A fitted model's guesses for possibly hypothetical materials:

## Hg3In2O6 (#146)
ML-r²SCAN+rVV10 results
effective mass (holes): 2.8 mₑ

## Ba3FeCl8 (#12)
ML-r²SCAN+U+rVV10 results
effective mass (holes): 23 mₑ

## PdHfS2 (#11)
ML-r²SCAN+rVV10 results
effective mass (holes): 0.6 mₑ

## PaCoS4 (#66)
ML-r2SCAN results
effective mass (holes): 0.8 mₑ

## As4H24BrN14Cl (#14)
ML-r²SCAN+rVV10 results
effective mass (holes): 10 mₑ

## Na3Ca3AlAs4 (#186)
ML-r2SCAN results
effective mass (holes): 0.5 mₑ

## NiY7I12 (#148)
ML-r²SCAN+rVV10 results
effective mass (holes): 2.9 mₑ

## NbReTe4 (#51)
ML-r²SCAN+rVV10 results
effective mass (holes): 0.9 mₑ